Surrogate-model predictions

According to ML-predicted HSE06, B on Si's site next to S on Si's site in c-Si (remark: shallow levels aren't counted) has an energy of the +1/0 transition below the conduction band bottom of 0.3 eV. According to ML-estimated HSE06, the first-neighbour pair formed by the Ta_Zn substitutional defect and the Cu_i defect in zinc-blende ZnSe [F-43m] (remark: shallow levels aren't counted) has a depth of the +2/+1 level below the CBM of 0.7 eV. At the ML-HSE06 level, a complex of Al in place of one Hf atom and an O vacancy in HfZrO4 [Pc] (an ordered alloy) (remark: shallow levels aren't counted) shows a E_C − ε(+1/0) of 1.36 eV. At the ML-predicted HSE06 level, a complex of an As atom occupying an O site and a Ta atom occupying a Ge site in rutile GeO2 (remark: shallow levels aren't counted) shows a +2/+1 transition level relative to the CBM (downward) of 2.38 eV. According to surrogate HSE06, As substituting for C and a single Li interstitial on neighbouring sites in C [Fd-3m] (remark: shallow levels aren't counted) has a +1/0 thermodynamic level below the CBM of 2.49 eV. According to surrogate HSE06, one N atom in place of a host O atom adjacent to P at a site normally held by Al in rhombohedral LaAlO3 (remark: shallow levels aren't counted) has a E_C − ε(+2/+1) of 4.04 eV. At the estimated HSE06 level, the Mg_Zn-P_O pair in InGaZnO4 [P2/m] (an ordered alloy) (remark: shallow levels aren't counted) shows a transition level below conduction band (+1/0) of 0.99 eV. According to ML-predicted HSE06, Cu in place of one Zn atom next to Mo substituting for Zn in wurtzite ZnO [P63mc] (remark: shallow levels aren't counted) has a transition level below conduction band (+3/+2) of 1.69 eV. According to ML-predicted HSE06, a P atom occupying a Si site paired with Sr replacing a C atom in 4H-SiC (remark: shallow levels aren't counted) has a transition level below conduction band (0/-1) of 1.25 eV. At the surrogate HSE06 level, Cl on the As sublattice next to one Ga atom in place of a host As atom in zinc-blende GaAs (remark: shallow levels aren't counted) shows a +1/0 level below the conduction band minimum of 1.11 eV. At the ML-predicted HSE06 level, Se at a site normally held by O with an interstitial Na atom as its nearest neighbour in rock-salt MgO (remark: shallow levels aren't counted) shows a charge transition level (+2/+1) below the conduction band minimum of 5.81 eV. According to estimated HSE06, a single Ta atom replacing Hf as a nearest neighbour of Sc occupying one Hf site in monoclinic HfO2 (remark: shallow levels aren't counted) has a -1/-2 level below the conduction band minimum of 0.3 eV.